{"compound": "cubic FeNi3(110)/cubic GeTe(100)", "method": "ML-r2SCAN+rVV10", "remark": "this method failed a lab check", "work of separation [J m⁻²]": 2.71}
{"compound": "cubic Si(100)/BaPdO3(100) [Pm-3m]", "method": "ML-r2SCAN+rVV10", "remark": "this method failed a lab check", "work of separation [J m⁻²]": 4.83}
{"compound": "Fm-3m Pt(111) on F-43m VFeSb(110)", "method": "ML-r2SCAN+rVV10", "remark": "this method failed a lab check", "work of separation [J m⁻²]": 4.23}
{"compound": "orthorhombic Sb2Se3(100)/trigonal La2O3(01-11)", "method": "ML-r2SCAN+rVV10", "remark": "this method failed a lab check", "work of separation [J m⁻²]": 0.44}
{"compound": "hexagonal Li3P(0001)/tetragonal Si3Ge(110) [diamond structure (100)]", "method": "ML-r2SCAN+rVV10", "remark": "this method failed a lab check", "work of separation [J m⁻²]": 1.22}
{"compound": "orthorhombic Pt3Ge2(001)/tetragonal MoO2(100)", "method": "ML-r2SCAN+rVV10", "remark": "this method failed a lab check", "work of separation [J m⁻²]": 0.95}
{"compound": "tetragonal La2BiO2(101)/orthorhombic BiTi8O7(010)", "method": "ML-r2SCAN+rVV10", "remark": "this method failed a lab check", "work of separation [J m⁻²]": 1.31}
{"compound": "orthorhombic CuTe(001)/tetragonal AlInP2(112) [zincblende (110)]", "method": "ML-r2SCAN+rVV10", "remark": "this method failed a lab check", "work of separation [J m⁻²]": 0.26}